Neural-network predictions for known or invented materials

formula; theory; interfacial energy [J/m²]
LaTe–SiGe(100) interface; ML-r²SCAN; 0.5
Zr2Si–β-Ga2O3(100) interface; ML-r²SCAN; -2.9
Mo–ZnO(10-10) interface; ML-r²SCAN; 1.4
PdGa–Si(110) interface; ML-r²SCAN; 0.8